# Values estimated by a neural network for possibly hypothetical materials (not first-principles results)

ML-r²SCAN with HSE06 band edges run on tetragonal CaMg3GeN4 (I41/a, No. 88), Ge_{Mg} defect (remark: further charges may be stable) finished: (+/0) thermodynamic transition level above the valence band edge = 2.6 eV
ML-r²SCAN with HSE06 band edges run on ScInO3 (Pnma), Sc on In's site (remark: further charges may be stable) finished: (0/-) thermodynamic transition level above the valence band edge = 4.7 eV
ML-r²SCAN run on orthorhombic Ba2Ca3 (Cmce, No. 64) finished: ħω_p = 1.3 eV
ML-r²SCAN run on amorphous Hf85Lu8Y7 oxynitride with 32% N (remark: a learned potential made the glass) finished: static k value = 22
ML-HSE run on monoclinic Cs4TiPb2F12 (C2, No. 5) finished: estimated energy gap = 4.8 eV
ML-r²SCAN run on KCeCoAsH7 (P21/c) finished: hole effective mass = 6 m₀
ML-r²SCAN run on hexagonal CaRu6Li4 (P-6m2, No. 187) finished: ħω_p (r²SCAN) = 4.5 eV
ML-r²SCAN+U run on monoclinic Cl2NiAlO6 (P21/c, No. 14) finished: estimated energy gap = 0.8 eV
ML-r²SCAN, quasi-harmonic to first order run on Ta2Au (Pnma) finished: average linear CTE at 300 K (r2SCAN) = 7 10⁻⁶/K
ML-r²SCAN+rVV10 run on BiOCl monolayer/Pt(100) finished: energy per unit area to separate the interface into unrelaxed slabs = 0.6 J/m^2
ML-GGA-PBEsol run on monoclinic La15RuGe16 (Cm, No. 8) finished: bulk modulus B_0 = 67 GPa
ML-r²SCAN+rVV10 run on TaC(100) on top of Ac2O3(0001), lattice match 2 (remark: this method failed a lab check) finished: separation work = 1.3 J/m^2